Neural-network predictions (not calculations).

Task: estimate the ML-hybrid DFT (HSE06) result for a N_Te center in Cu₄Ge₂Mg₃Se₆Te₄Zn (P2₁2₁2₁, #19) (remark: further charges may be stable).
Answer: (0/-1) charge transition level below the CBM 1.35 eV

Q: What does ML-r2SCAN with HSE06 band edges give for a Sn_Bi center in BBi₃O₉Se (P6₃, #173) (remark: further charges may be stable)?
A: The (0/-1) charge transition level below the CBM is 1.84 eV.

Q: What does ML-r2SCAN+rVV10 with HSE06 band edges give for Dy substituting for Ag in AgBaFTe (No. 129) (remark: further charges may be stable; 4f levels left out)?
A: The (0/-1) charge transition level below the CBM is 0.27 eV.

Task: estimate the ML-r2SCAN with HSE06 band edges result for a N_O center in La₂O₅Pd₂ (P4₂/m, #84) (remark: further charges may be stable).
Answer: (0/-1) charge transition level below the CBM 1.31 eV

Q: What does ML-hybrid DFT (HSE06) give for a Ba_Ca center in Ba₃Ca₂N₆Sn₂ (C2/c, #15) (remark: further charges may be stable)?
A: The (0/-1) charge transition level below the CBM is 0.01 eV.

Task: estimate the ML-r2SCAN with HSE06 band edges result for a V_Ag center in Ag₂BInO₄ (I4̄, #82) (remark: further charges may be stable).
Answer: (0/-1) charge transition level below the CBM 0.99 eV

Q: What does ML-hybrid DFT (HSE06) give for Au on Al's site in AgAlSeS (Cc) (remark: further charges may be stable)?
A: The (0/-1) charge transition level below the CBM is 1.80 eV.

Task: estimate the ML-hybrid DFT (HSE06) result for a Li_Ca center in dicalcium silicide (Pnma, #62) (remark: further charges may be stable).
Answer: (0/-1) charge transition level below the CBM 0.71 eV

Task: estimate the ML-hybrid DFT (HSE06) result for a W_Sb center in barium metaantimonate (P3̄1m, #162) (remark: further charges may be stable).
Answer: (0/-1) charge transition level below the CBM 0.09 eV

Task: estimate the ML-DD-RSH-CAM result for O vacancy in CrGeO5 (P4/n) (remark: further charges may be stable).
Answer: (0/-1) charge transition level below the CBM 0.96 eV

Task: estimate the ML-hybrid DFT (HSE06) result for an Al_Sb center in O₅Sb₂Sr₂ (Pnma, #62) (remark: further charges may be stable).
Answer: (0/-1) charge transition level below the CBM 0.37 eV

Q: What does ML-r2SCAN+rVV10 with HSE06 band edges give for a Hᵢ center in aluminium thiophosphate (I4̄, #82) (remark: further charges may be stable)?
A: The (0/-1) charge transition level below the CBM is 1.57 eV.

Task: estimate the ML-hybrid DFT (HSE06) result for N on B's site in MgB12 (Fm-3m) (remark: further charges may be stable).
Answer: (0/-1) charge transition level below the CBM 0.06 eV

Task: estimate the ML-r2SCAN with HSE06 band edges result for a Hf_O center in lanthanum(III) selenite (Pnma, #62) (remark: further charges may be stable).
Answer: (0/-1) charge transition level below the CBM 1.98 eV

Q: What does ML-r2SCAN with HSE06 band edges give for N on O's site in BaSr2BO4F (I4/mcm) (remark: further charges may be stable)?
A: The (0/-1) charge transition level below the CBM is 3.31 eV.

Task: estimate the ML-r2SCAN with HSE06 band edges result for Li on Mg's site in MgBeS2 (I-42d) (remark: further charges may be stable).
Answer: (0/-1) charge transition level below the CBM 3.27 eV

Task: estimate the ML-DD-RSH-CAM result for a Sb_Se center in kesterite-type copper magnesium tin selenide (remark: further charges may be stable).
Answer: (0/-1) charge transition level below the CBM 0.50 eV

Q: What does ML-r2SCAN with HSE06 band edges give for a Zn_Hf center in CHf₂N₄ (P3̄m1, #164) (remark: further charges may be stable)?
A: The (0/-1) charge transition level below the CBM is 2.98 eV.

Task: estimate the ML-hybrid DFT (HSE06) result for a V_Ir center in IrSr₂C₃H (P4/mbm, #127) (remark: further charges may be stable).
Answer: (0/-1) charge transition level below the CBM 0.31 eV

Task: estimate the ML-hybrid DFT (HSE06) result for a F_S center in PRuS (P2₁/c, #14) (remark: further charges may be stable).
Answer: (0/-1) charge transition level below the CBM 0.29 eV

Q: What does ML-r2SCAN with HSE06 band edges give for a C_Ge center in Al₂GeSe (I4̄2d, #122) (remark: further charges may be stable)?
A: The (0/-1) charge transition level below the CBM is 0.42 eV.

Q: What does ML-r2SCAN+rVV10 with HSE06 band edges give for N on S's site in Cd5TeS4 (I-4m2) (remark: further charges may be stable)?
A: The (0/-1) charge transition level below the CBM is 1.24 eV.

Q: What does ML-r2SCAN+rVV10 with HSE06 band edges give for a Snᵢ center in Na₂S₄SiSn (Pmn2₁, #31) (remark: further charges may be stable)?
A: The (0/-1) charge transition level below the CBM is 0.77 eV.

Task: estimate the ML-DD-RSH-CAM result for a Ta_Zr center in NiO₈Ta₂Zr (P2, #3) (remark: further charges may be stable).
Answer: (0/-1) charge transition level below the CBM 0.77 eV

Task: estimate the ML-DD-RSH-CAM result for a V_S center in β-NaFeO2-type lithium indium sulfide (remark: further charges may be stable).
Answer: (0/-1) charge transition level below the CBM 0.26 eV

Task: estimate the ML-DD-RSH-CAM result for Sb on Te's site in Ga2TeS2 (I41md) (remark: further charges may be stable).
Answer: (0/-1) charge transition level below the CBM 2.10 eV

Q: What does ML-r2SCAN with HSE06 band edges give for a Li_Ba center in AuBaFS (Cmme, #67) (remark: further charges may be stable)?
A: The (0/-1) charge transition level below the CBM is 2.39 eV.

Q: What does ML-DD-RSH-CAM give for N on Te's site in Au2Al2Te3Se (C2) (remark: further charges may be stable)?
A: The (0/-1) charge transition level below the CBM is 1.80 eV.

Q: What does ML-hybrid DFT (HSE06) give for a V_S center in titanium(IV) sulfide (P6₃/mmc, #194) (remark: further charges may be stable)?
A: The (0/-1) charge transition level below the CBM is 0.22 eV.

Task: estimate the ML-r2SCAN+rVV10 with HSE06 band edges result for a Sn_Bi center in Bi₃LaTe₆ (P2₁/m, #11) (remark: further charges may be stable).
Answer: (0/-1) charge transition level below the CBM 0.92 eV

Q: What does ML-DD-RSH-CAM give for interstitial Er in ErNiSb (F-43m) (remark: further charges may be stable; 4f levels left out)?
A: The (0/-1) charge transition level below the CBM is 0.01 eV.

Q: What does ML-hybrid DFT (HSE06) give for a Cl_O center in melilite-type dibarium magnesium disilicate (remark: further charges may be stable)?
A: The (0/-1) charge transition level below the CBM is 1.21 eV.